Surrogate-model predictions

F-43m SiGe(110) on a R-3m NaHoS2(10-14) substrate
functional: ML-r2SCAN+rVV10
work of interfacial separation: 0.75 J m-2

P63mc BeO(10-10) on a Pnma Sr2Si(001) substrate
functional: ML-r2SCAN+rVV10
work of interfacial separation: 0.91 J m-2

I-4 Zr3Te(100) on an I-42d ZnSiAs2(100) substrate
functional: ML-r2SCAN+rVV10
remark: this method failed a lab check: work of separation
work of interfacial separation: 2.54 J m-2

Pbcn V2C(010) on a R-3m Sb(0001) substrate
functional: ML-r2SCAN+rVV10
work of interfacial separation: 1.84 J m-2

Cu3Au(111) deposited on Mo2N(100)
functional: ML-r2SCAN+rVV10
remark: this method has passed no lab check, and failed one on pairs that react
work of separation (WoS): 2.94 J m-2

P42/mnm GeO2(110) on an I4/m CsAgO(110) substrate
functional: ML-r2SCAN+rVV10
work of interfacial separation: 0.59 J m-2

P6/mmm AlB2(10-12) on a R-3m B6P(10-11) substrate
functional: ML-r2SCAN+rVV10
remark: this method failed a lab check: work of separation
work of interfacial separation: 2.72 J m-2

Pnma Ru2Si(001) on a P-3m1 Pr2O2S(01-11) substrate
functional: ML-r2SCAN+rVV10
remark: this method failed a lab check: work of separation
work of interfacial separation: 1.43 J m-2

Fm-3m Ir(111) on a P6/mmm YSi2(11-20) substrate
functional: ML-r2SCAN+rVV10
work of interfacial separation: 4.02 J m-2

Fddd TiGe2(111) on a P63/mmc AlTi4N3(0001) substrate
functional: ML-r2SCAN+rVV10
work of interfacial separation: 3.84 J m-2

R-3m SrSn2As2(0001) on a Pmmn CrSBr(001) substrate
functional: ML-r2SCAN+rVV10
remark: this method failed a lab check: work of separation
work of interfacial separation: 0.29 J m-2

P6/mmm ThNi2(10-10) on a Pnma PdSi(111) substrate
functional: ML-r2SCAN+rVV10
work of interfacial separation: 4.49 J m-2

P63/mmc Ru(10-11) on an Immm CsS(010) substrate
functional: ML-r2SCAN+rVV10
remark: this method failed a lab check: work of separation
work of interfacial separation: 1.57 J m-2

P-3m1 Co2AlSi2(01-11) on Pnma SrHfO3(101)
functional: ML-r2SCAN+rVV10
remark: this method failed a lab check: work of separation
work of interfacial separation: 1.46 J m-2

Fm-3m ZrN(100) on a Pnma Ca2Sn(100) substrate
functional: ML-r2SCAN+rVV10
remark: this method failed a lab check: work of separation
work of interfacial separation: 1.06 J m-2

I4/mmm Sm2O2Te(103) on a Pnnm CaCl2(110) substrate
functional: ML-r2SCAN+rVV10
work of interfacial separation: 0.73 J m-2

R-3m PtCoO2(01-12) on an Imma BaPbO3(121) substrate
functional: ML-r2SCAN+rVV10
remark: this method failed a lab check: work of separation
work of interfacial separation: 1.92 J m-2

I4/mmm Y2BiO2(103) on a P-4m2 Si3Ge(210) [diamond structure (310)] substrate
functional: ML-r2SCAN+rVV10
remark: this method failed a lab check: work of separation
work of interfacial separation: 1.36 J m-2

P63/mmc Tl(10-11) on a P63/mmc Hf(0001) substrate
functional: ML-r2SCAN+rVV10
work of interfacial separation: 2.19 J m-2

Cmcm ScGe(010) on a Pnma Co2Si(100) substrate
functional: ML-r2SCAN+rVV10
work of interfacial separation: 3.64 J m-2

Cmcm FeAl6(111) on a Fm-3m Au(111) substrate
functional: ML-r2SCAN+rVV10
work of interfacial separation: 2.67 J m-2

Fm-3m LaS(100) on a P4/nmm LaOF(001) substrate
functional: ML-r2SCAN+rVV10
remark: this method failed a lab check: work of separation
work of interfacial separation: 1.49 J m-2

Pm-3m NiAl(110) on I4/mmm NbGa3(112)
functional: ML-r2SCAN+rVV10
work of interfacial separation: 2.73 J m-2

Fm-3m Ca(111) on a C2/m Ni3Sn4(001) substrate
functional: ML-r2SCAN+rVV10
work of interfacial separation: 1.87 J m-2